Properties predicted by machine learning for real and hypothetical materials

Calculations on Sr2InTiS5 (space group Cmc21) with ML-r2SCAN+rVV10 shifted to the HSE06 gap yield a zero-frequency electronic birefringence Δn(0) of 0.102.
With ML-r2SCAN shifted to the HSE06 gap + spin-orbit coupling, we obtain for ScRbPo₂ (space group R3̄m, #166) a zero-frequency electronic birefringence Δn(0) of 0.45.
With ML-r2SCAN shifted to the HSE06 gap, we obtain for AuTlRb₂F₆ (space group C2/m, #12) a zero-frequency electronic birefringence Δn(0) of 0.091.
With ML-r2SCAN shifted to the HSE06 gap + spin-orbit coupling, we obtain for V₁₆Ti₇HfO₅₆ (space group R3̄, #148) a zero-frequency electronic birefringence Δn(0) of 0.0132.
With ML-r2SCAN+rVV10 shifted to the HSE06 gap, we obtain for Sn₃Al₂LiRbTe₆Se (space group P1̄, #2) a zero-frequency electronic birefringence Δn(0) of 0.31.
With ML-r2SCAN+rVV10 shifted to the HSE06 gap, we obtain for PuTl₂Br₆ (space group P3̄1m, #162) a zero-frequency electronic birefringence Δn(0) of 0.108.
With ML-r2SCAN+rVV10 shifted to the HSE06 gap, we obtain for H₄C₁₅N₃O₃F₆ (space group P1, #1) a zero-frequency electronic birefringence Δn(0) of 0.53.
Calculations on VAcO₃ (space group P2₁2₁2₁, #19) with ML-r2SCAN shifted to the HSE06 gap yield a zero-frequency electronic birefringence Δn(0) of 0.107.
With ML-r2SCAN+rVV10 shifted to the HSE06 gap, we obtain for KInPdS3 (space group P21/m) a zero-frequency electronic birefringence Δn(0) of 0.44.
With ML-r2SCAN shifted to the HSE06 gap + spin-orbit coupling, we obtain for Sc₂Sr₃O₅Cl₂ (space group P2/c, #13) a zero-frequency electronic birefringence Δn(0) of 0.0224.
Calculations on Ca2BeZrS5 (space group Cmc21) with ML-r2SCAN shifted to the HSE06 gap yield a zero-frequency electronic birefringence Δn(0) of 0.111.
Calculations on AcV7O19 (space group P-6c2) with ML-r2SCAN shifted to the HSE06 gap yield a zero-frequency electronic birefringence Δn(0) of 0.063.
Calculations on YScSr₂O₅ (space group Cmc2₁, #36) with ML-r2SCAN shifted to the HSE06 gap yield a zero-frequency electronic birefringence Δn(0) of 0.047.
Calculations on indium(II) sulfide (space group Pca2₁, #29) with ML-r2SCAN+rVV10 shifted to the HSE06 gap yield a zero-frequency electronic birefringence Δn(0) of 0.258.
Calculations on ZrBi₃Cs₃S₈ (space group R3̄m, #166) with ML-r2SCAN+rVV10 shifted to the HSE06 gap yield a zero-frequency electronic birefringence Δn(0) of 0.31.
With ML-r2SCAN shifted to the HSE06 gap, we obtain for CaBa₃O₄ (space group Cmmm, #65) a zero-frequency electronic birefringence Δn(0) of 0.0048.
With ML-r2SCAN shifted to the HSE06 gap, we obtain for CaCu5O6 (space group P42/mmc) a zero-frequency electronic birefringence Δn(0) of 0.44.
Calculations on MgGeAsP (space group Cc) with ML-r2SCAN shifted to the HSE06 gap yield a zero-frequency electronic birefringence Δn(0) of 0.076.
With ML-r2SCAN+U+rVV10 shifted to the HSE06 gap, we obtain for Al₆Ni₂O₁₁ (space group P1̄, #2) a zero-frequency electronic birefringence Δn(0) of 0.0178.
Calculations on AmRb₃F₇ (space group Cm, #8) with ML-r2SCAN shifted to the HSE06 gap yield a zero-frequency electronic birefringence Δn(0) of 0.0187.
With ML-r2SCAN shifted to the HSE06 gap, we obtain for KScP2O7 (space group P21/c) a zero-frequency electronic birefringence Δn(0) of 0.0175.
With ML-r2SCAN+U shifted to the HSE06 gap, we obtain for MnS₃P₄O₁₆ (space group Pmn2₁, #31) a zero-frequency electronic birefringence Δn(0) of 0.028.
Calculations on KY2InSe4 (space group P-6m2) with ML-r2SCAN+rVV10 shifted to the HSE06 gap yield a zero-frequency electronic birefringence Δn(0) of 0.086.
Calculations on CaNa₃H₃F₅ (space group Pm, #6) with ML-r2SCAN+rVV10 shifted to the HSE06 gap yield a zero-frequency electronic birefringence Δn(0) of 0.053.